Output of a DFT surrogate for materials that may not exist (not calculations):

When Sr2Al3Tl2BO11 (C2/m) is calculated with ML-r2SCAN, quasi-harmonic to first order, the mean linear thermal expansion at 300 K by r2SCAN is 7.1 10⁻⁶/K.